Output of a DFT surrogate (not calculations):

ML-r2SCAN+rVV10 shifted to the HSE06 gap run on Tl4US5 (I4/m) finished: refractive index at 589 nm for light polarized along c = 3.54
ML-r²SCAN run on La2RuRhGa2 (No. 115) finished: atomisation energy per atom = 4.98 eV atom⁻¹
ML-r²SCAN run on Y3Pt2Cu3 (No. 189) finished: ε″ (interband, 3 eV) = 10.7
ML-r²SCAN run on ZrBi3 (Pmmn) finished: reflectivity at 650 nm = 60.5 %
ML-r²SCAN run on Y2Co4ZnSi3 (No. 115) finished: resistivity scaling figure of merit ρλ for the best axis = 16.4 ×10⁻¹⁶ Ω m²
ML-r²SCAN run on ScY4N4 (I4/m) finished: volume-normalised absorption cross-section of a small spherical particle in water over 400–700 nm = 17.0 μm²/μm³
ML-r²SCAN run on Ba2Ca2La2Cu6S13 (No. 42) finished: elastic constant C12 = 42 GPa
ML-r2SCAN+U run on Ra2LaFeO6 (Fm-3m) finished: elastic constant C44 = 50.8 GPa